Machine-learning estimates, not calculations

* pentatungsten trisilicide (101) (W5Si3 type) with a lanthanum(001) overlayer: ML-estimated r2SCAN+rVV10 (remark: this method has passed no lab check, and failed one on pairs that react) separation work 3.29 J/m2
* monoclinic SrBi₂O₄(100)/rhombohedral copper aluminum oxide (011̄2): ML-estimated r2SCAN+rVV10 ideal work of separation (W_sep) 0.63 J/m2
* trigonal SrMg₂N₂(101̄1)/cubic lithium oxide (111): ML-estimated r2SCAN+rVV10 ideal work of separation (W_sep) 0.61 J/m2
* orthorhombic nickel monoboride (010)/cubic lanthanum monotelluride (100): ML-estimated r2SCAN+rVV10 ideal work of separation (W_sep) 1.67 J/m2